# Predictions of a model fitted to DFT for possibly hypothetical materials

ML-r2SCAN predicts that a (011)-oriented ZrPdPt3Pb3O16 surface (space group #2) has a surface formation energy of 1.2 J m-2.

ML-r2SCAN predicts that a (210)-oriented Ho2PdGa surface (space group #123) has a r²SCAN adsorption energy of O of -2.8 eV.

ML-r2SCAN on a learned potential's paths gives Cu diffusion via vacancies in SrCu2O2 (space group #141) (ion charge: 1, path: the easiest) a migration barrier Em of 0.7 eV.

ML-r2SCAN+rVV10 gives C18H14Sr4O6Zn (space group P-1) a predicted bandgap of 3.9 eV.

ML-r2SCAN gives a-(B2O3)0.397(SiO2)0.473(Al2O3)0.13 (remark: a learned potential made the glass) a static dielectric constant of 4.0.

ML-r2SCAN gives Be3Ag6SnC2O12 (space group #20) a predicted bandgap of 0.9 eV.

ML-r2SCAN+rVV10 predicts that Sc and S on each other's sites in Sc3AuS (space group Cmcm) (charge: 0) has an antisite pair formation energy (nearby sites) of 4.5 eV.

ML-r2SCAN predicts that a neutral Sc vacancy defect in Sc7Fe6Ga (space group #148) (Sc-rich chemical potentials) has a formation enthalpy of 1.9 eV.

ML-HSE06 predicts that a (100)-oriented B2SCl2O surface (space group #38) (from the bulk band edges) has an ionization potential (IP) of 7.5 eV.

ML-r2SCAN predicts that amorphous S77Nb14W9 oxide (remark: a learned potential made the glass) has a static dielectric constant of 9.

ML-r2SCAN with HSE06 band edges predicts that antisite S on the Ca sublattice in olivine-type Ca2GeS4 (under the most favorable growth conditions for the defect) (remark: further charges may be stable) has a defect formation enthalpy with the Fermi energy at midgap of 1.6 eV.

ML-r2SCAN+rVV10 with HSE06 band edges gives HfS2 monolayer in contact with Mg(0001) (remark: this method failed a lab check) an n-type Schottky barrier height of 0.3 eV.

ML-r2SCAN+rVV10 with HSE06 band edges predicts that cubic HoNiSb(110) deposited on orthorhombic ZnSiN2(100) (remark: 4f levels left out) has a valence band offset ΔEv (positive if lower in ZnSiN2) of 2.4 eV.

ML-r2SCAN+rVV10 gives Fr6HfZr2As6 (space group P21212) a predicted bandgap of 1.2 eV.

ML-r2SCAN+rVV10 gives CsTaCl6 (space group #15) a hole effective mass of 7 m_e.

ML-r2SCAN predicts that a (01-14)-oriented Ca3Mg3Pb2O8 surface (space group #164) has a surface formation energy of 0.6 J m-2.

ML-r2SCAN predicts that Ni4CuCd3 (space group P4/mmm) has a bulk modulus B0 of 137 GPa.

ML-r2SCAN+rVV10 predicts that the (100) surface of Pd4Ge3Sb (space group Pmma) has a surface formation energy of 1.2 J m-2.

ML-r2SCAN gives LaIrIn2 (space group #63) a bulk modulus B0 of 88 GPa.

ML-r2SCAN gives Sc2Zr2C3 (space group #12) a ΔHf of -0.8 eV per atom.

ML-r2SCAN+rVV10 predicts that amorphous Ti41Al30La29 oxide (remark: a learned potential made the glass) has an elastic modulus (E) of 107 GPa.

ML-r2SCAN+rVV10 gives a-Si11Se78S11 (at.%) (remark: a learned potential made the glass) a formation energy relative to the pure elements of -0.1 eV per atom.

ML-r2SCAN predicts that BaThIn5As4Pd7 (space group #129) has a shear elastic modulus of 34 GPa.

ML-r2SCAN+rVV10 gives monolayer WSSe (Se side down) on Au(111) an energy per unit area to separate the interface into unrelaxed slabs of 0.6 J m-2.

ML-r2SCAN+rVV10 with HSE06 band edges predicts that Te-site N in Cu2InAlTe4 (space group #121) (remark: further charges may be stable) has a (0/-) defect level above the top of the valence band of 0.0 eV.

ML-r2SCAN+rVV10 predicts that amorphous Sn58Se42 (remark: a learned potential made the glass) has a material density of 5.6 g/cc.

ML-r2SCAN predicts that a neutral Co vacancy defect in Zr3CoRu2 (space group #123) (Co-rich chemical potentials) has a formation enthalpy of 1.4 eV.

ML-HSE06 predicts that Nb-site Co in LiNb3O8 (space group #72) (remark: further charges may be stable) has a (0/-) defect level above the top of the valence band of 0.9 eV.

ML-r2SCAN gives a MgNi/a-ZrO2 gate stack (remark: a learned potential made the glass; this method failed a lab check) an effective work function of the metal on the dielectric of 3.6 eV.

ML-r2SCAN gives a (100)-oriented RbBaH3 surface (space group #221) a surface formation energy of 0.3 J m-2.

ML-r2SCAN predicts that TiZr6Ir (space group #65) has a ΔHf of -0.2 eV per atom.

ML-r2SCAN+rVV10 gives cubic PrPt2(100)/tetragonal Ba4Sb2O(001) (remark: this method failed a lab check) a work of separation (WoS) of 1.3 J m-2.